Estimates, from a fitted model

Columns: ML-estimated band gap [eV]; ML-estimated melting point [K]; ML-estimated Debye temperature [kelvin]; ML-estimated hardness H [GPa]
Cd0.2In2.4Ag0.4Te3.95Se0.05 | 0.70 1000 161 1.41
Pb3InS4Cl | 1.69 1100 184 0.92
InSbS4 | 2.06 900 210 1.77
K2ZrAg2S4 | 2.56 1300 219 1.80
Cd0.65Hg0.35Te [F-43m, No. 216] | 0.62 1100 148 0.54
LiTlInAlSe4 | 2.22 1000 186 1.62
LiAlCr4S8 | 1.52 1600 392 5.3
Zn0.8Ba0.2In2Se4 | 1.95 1300 202 2.20
LiTl2TaSe4 | 1.90 960 121 1.11
RbLi5N2 [Pm, No. 6] | 1.70 920 387 3.17
In2Se2.36Te0.64 [P61, No. 169] | 1.53 1100 167 1.57
Te0.8Se0.2O3 | 3.02 980 457 7.4
EuGa1.94Al0.06Se4 | 2.21 1300 211 2.41
Sn0.1Te0.06Pb0.9Se0.94 [Fm-3m] | 0.12 1300 175 0.53
CuYHfS4 | 1.48 1600 278 3.58
Pd0.1Ti0.9TlO2 | 2.14 1300 248 3.16
Cs2SnI5.67Cl0.33 [Fm-3m] | 1.29 720 99.6 0.66
Ca0.97Fe0.03O [Fm-3m, No. 225] | 5.02 2700 637 5.8
AgAl0.84Ga0.16Te2 | 2.02 1100 184 1.87
Ta2Tl4Te11 | 0.48 870 116 1.08
Cs6CaSnO6 | 3.27 1000 181 2.27
NiSO3.9B0.1 [Cmcm, No. 63] | 4.35 1200 520 5.9
Cu(GaS2)2 | 1.56 1200 306 3.42
CePrTaO6 | 3.06 2100 392 8.2
ZnCo2Se4 | 0.61 1300 296 3.86
Bi1.22Sb0.78Te3 | 0.15 860 163 0.81
I2O7 [C2/c, No. 15] | 3.06 480 271 3.18
Ba4InAgTe6 | 1.59 1400 171 1.76
NbAgS2O7 | 3.01 890 326 3.58
RbInSe3 | 2.00 850 153 1.10
ScBiCo2O6 | 1.38 1600 419 9.0
C3SeBr4Cl12 | 3.07 280 139 0.71